A fitted model's guesses for real and hypothetical materials

With ML-r2SCAN, we obtain for HfMgSc2Te3S3 (P6_3/m, No. 176) an estimated band gap of 0.81 eV.
Calculations on the (100) surface of PdPt3Zn (I4/m) with ML-r2SCAN yield an adsorption energy of O by r2SCAN of 1.07 eV.